Surrogate-model predictions

surrogate r²SCAN+rVV10 predicts that A15 Nb3Te (100)/orthorhombic Y3TaO7 (010) (remark: this method failed a lab check: work of separation) has an interface separation energy of 1.52 J m⁻². surrogate r²SCAN+rVV10 gives rhombohedral trinickel diselenide (11-20)/cubic TmMg (110) an interface separation energy of 3.34 J m⁻². surrogate r²SCAN+rVV10 gives hexagonal magnesium (0001)/tetragonal zinc fluoride (101) (remark: this method failed a lab check: work of separation) an interface separation energy of 1.91 J m⁻². surrogate r²SCAN+rVV10 gives grossite calcium dialuminate (110)/indium monoselenide (0001) [P6_3/mmc] an interface separation energy of 0.44 J m⁻². surrogate r²SCAN+rVV10 gives Imma NiFe2O4(100) [spinel (110)] on P21/m TiS3(001) an interface separation energy of 0.38 J m⁻². surrogate r²SCAN+rVV10 predicts that monoclinic tantalum diantimonide (001)/zircon-type terbium phosphate (110) (remark: this method failed a lab check: work of separation) has an interface separation energy of 1.25 J m⁻². surrogate r²SCAN+rVV10 gives Pnma GeSe(001) on R-3c LaAlO3(10-14) an interface separation energy of 0.67 J m⁻². surrogate r²SCAN+rVV10 gives titanium disilicide (010) [Cmcm]/trirutile magnesium antimonate (001) (remark: this method failed a lab check: work of separation) an interface separation energy of 3.95 J m⁻².